Machine-learning estimates, not calculations

## I4/mcm Mo<sub>5</sub>Ge<sub>3</sub>(110) with an Imm2 Cu<sub>2</sub>GeTe<sub>3</sub>(121) overlayer
ML-r²SCAN+rVV10 results
work of separation: 2.62 J/m²

## P6<sub>3</sub>/mmc PtSb(10-11) with an I4<sub>1</sub>/amd WB(112) overlayer
ML-r²SCAN+rVV10 results
work of separation: 2.65 J/m²

## Fm-3m CaS(100) with a Fm-3m MgS(100) overlayer
ML-r²SCAN+rVV10 results
work of separation: 0.36 J/m²

## P3<sub>1</sub>21 Se(10-10) with a Pmc2<sub>1</sub> ScAlN<sub>2</sub>(100) [wurtzite (11-20)] overlayer
ML-r²SCAN+rVV10 results
work of separation: 0.83 J/m²

## Pnma MoO<sub>3</sub>(100) with a Cmcm HfSi<sub>2</sub>(021) overlayer
ML-r²SCAN+rVV10 results
remark: this method failed a lab check: work of separation
work of separation: 1.87 J/m²

## P6<sub>3</sub>/mmc Co(10-10) with a P6/mmm HfB<sub>2</sub>(10-11) overlayer
ML-r²SCAN+rVV10 results
work of separation: 3.84 J/m²

## F-43m BP(100) with a P6<sub>3</sub>/mmc Hf(10-10) overlayer
ML-r²SCAN+rVV10 results
remark: this method failed a lab check: work of separation
work of separation: 4.32 J/m²

## P-3m1 CaMg<sub>2</sub>As<sub>2</sub>(10-11) with a Pbca ZnSb(010) overlayer
ML-r²SCAN+rVV10 results
work of separation: 0.6 J/m²

## Im-3m V(110) on P213 PdGa(110)
ML-r²SCAN+rVV10 results
work of separation: 3.64 J/m²

## R3m MoS<sub>2</sub>(0001) with a P6<sub>3</sub>mc CdS(0001)B overlayer
ML-r²SCAN+rVV10 results
work of separation: 0.36 J/m²

## Cmcm TiSi<sub>2</sub>(010) with an I4<sub>1</sub>md TaAs(103) overlayer
ML-r²SCAN+rVV10 results
work of separation: 2.59 J/m²

## I4/mcm Cr<sub>5</sub>B<sub>3</sub>(001) with a P6<sub>3</sub>/mmc Tc(10-10) overlayer
ML-r²SCAN+rVV10 results
work of separation: 5.92 J/m²

## Pm-3m SrMg(110) on Pnma SrHfO3(010)
ML-r²SCAN+rVV10 results
remark: this method failed a lab check: work of separation
work of separation: 0.91 J/m²

## Pm-3m Na<sub>3</sub>OCl(110) with a P6/mmm TaB<sub>2</sub>(10-11) overlayer
ML-r²SCAN+rVV10 results
remark: this method failed a lab check: work of separation
work of separation: 0.54 J/m²

## Pnma TiSi(110) with an I4/mcm Ir<sub>3</sub>Si(001) overlayer
ML-r²SCAN+rVV10 results
work of separation: 4.74 J/m²

## Im-3m W(111) with a P4/mmm NbIr(100) overlayer
ML-r²SCAN+rVV10 results
work of separation: 6.12 J/m²

## Fm-3m PrH2(111) on P63/mmc AuSn(10-10)
ML-r²SCAN+rVV10 results
work of separation: 1.39 J/m²

## I4<sub>1</sub>/amd ZrSiO<sub>4</sub>(100) with a P-3m1 Co<sub>2</sub>AlSi<sub>2</sub>(0001) overlayer
ML-r²SCAN+rVV10 results
remark: this method failed a lab check: work of separation
work of separation: 0.8 J/m²

## Fm-3m Rh(111) on Pm-3m TmMg(110)
ML-r²SCAN+rVV10 results
work of separation: 4.44 J/m²

## Fd-3m Lu<sub>2</sub>Ti<sub>2</sub>O<sub>7</sub>(110) with a Pm-3m KZnF<sub>3</sub>(110) overlayer
ML-r²SCAN+rVV10 results
work of separation: 1.02 J/m²

## Pnma NiSi(111) with an I4/mmm TaNi<sub>2</sub>(112) overlayer
ML-r²SCAN+rVV10 results
work of separation: 4.33 J/m²

## P-3m1 ZrTe<sub>2</sub>(0001) with a Pm-3n Mo<sub>3</sub>Ga(110) overlayer
ML-r²SCAN+rVV10 results
work of separation: 2.04 J/m²

## I4/mcm Fe<sub>2</sub>B(101) with a Ccce AuSn<sub>4</sub>(001) overlayer
ML-r²SCAN+rVV10 results
work of separation: 2.41 J/m²

## Fm-3m YP(100) with a Fm-3m Rh(100) overlayer
ML-r²SCAN+rVV10 results
work of separation: 3.23 J/m²